Task: estimate the ML-r2SCAN meta-GGA result for intermetallic BaMg2Ag4 (space group I4/mmm, #139).
Answer: resistivity at 300 K 18.9 μΩ cm